Surrogate-model predictions

quartz-type GeO2, Fe_i interstitial beside S at an O site by ML-predicted HSE06 -> Fermi-level-dependent binding energy at the host's own trapped hole's level -2.12 eV
wurtzite GaN, C_Ga substitutional defect and an interstitial Li atom side by side by ML-HSE06 -> binding energy with pair and constituents neutral 0.95 eV
wurtzite AlN (P63mc), Cl_N-V_Al pair by ML-HSE06 -> reaction energy gain for Cl_N(+1) + v_Al(-3) → Cl_N–v_Al(-2) 3.92 eV
diamond cubic Si, interstitial Co next to interstitial Mn by estimated HSE06 -> binding energy, neutral complex from neutral partners 0.75 eV
4H-SiC (P63mc), Fe_i interstitial beside a F interstitial by surrogate HSE06 -> neutral-state association energy 3.09 eV
β-Si3N4, vacancy on the Si sublattice and Zn substituting for Si side by side by surrogate HSE06 -> binding energy (positive if they attract) (Zn_Si(-2) + v_Si(-1) → Zn_Si–v_Si(-3)) -0.36 eV
m-ZrO2, Ca_Zr-V_Zr complex by ML-HSE06 -> E_B (neutral) 1.23 eV
α-Al2O3 (R-3c), Mn_Al substitutional defect adjacent to the Zn-on-Al substitution by ML-predicted HSE06 -> complex binding energy, Mn_Al(+2) + Zn_Al(0) → Mn_Al–Zn_Al(+2) 0.43 eV